# ML estimates for known or invented materials (not simulated directly)

Ta3GeBiO10 (P-1, no. 2), migration of the germanium interstitial, ion charge: 2, path: the easiest; ML-HSE06 on a learned potential's paths; activation energy for migration: 1.19 eV